Approximate values from a learned model for real and hypothetical materials.

ML-r2SCAN+D4 run on Si4OC4H2 (Cmc21), (100) surface finished: surface energy = 0.19 J/m²
ML-r2SCAN, without spin-orbit coupling, averaged at 300 K run on ordered Ga0.5In0.5Cl3 (R-3, No. 148) finished: mean hole mass = 4.0 mₑ
ML-r2SCAN meta-GGA run on BaSrAl4O8 (Imm2) finished: hole mass = 5.9 m_e
ML-r2SCAN meta-GGA run on CaCu4Zn (F-43m, No. 216) finished: predicted band gap = 0.00 eV
ML-r2SCAN meta-GGA run on AlV20SiGe12 (I-42m, No. 121), (0 0 1) surface finished: work function = 4.11 eV
ML-r2SCAN meta-GGA run on Hf4SiAg (P4/mmm, No. 123) finished: plasma frequency = 3.44 eV
ML-r2SCAN meta-GGA run on silicon(100)/CaAl2 interface finished: interface energy = 0.61 J/m²
an ML model of a dielectric-dependent hybrid + spin-orbit coupling run on PbTi0.25Zr0.75O3/Sr0.5Pb0.5Hf0.75Ti0.25O3 heterostructure (substrate: Ca0.5Pb0.5HfO3(001)) (remark: this method failed a lab check) finished: hole barrier from the first layer into the second = 0.02 eV
an ML model of the study of a defect (r2SCAN+rVV10, against HSE06's band edges) run on Mg2CdSe3 (Cc, No. 9), arsenic interstitial (As(i)) (remark: further charges may be stable) finished: defect's formation energy in mid-gap, under the growth that favours it = 2.85 eV
ML-r2SCAN with HSE06 band edges run on zinc oxide (000-1)/V2Ga5 interface (remark: this method failed a lab check) finished: electron barrier = -0.26 eV
ML-r2SCAN+rVV10 run on LaIn5 (Cmmm, No. 65), (1 1 1) surface finished: work function = 3.83 eV
ML-r2SCAN meta-GGA run on Pt3Al5Si (I213, No. 199) finished: energy of formation = -0.86 eV per atom